Task: estimate the ML-r²SCAN result for amorphous alumina with a MoNi overlayer (remark: a learned potential made the glass).
Answer: unrelaxed interfacial separation energy per unit area 1.8 J/m2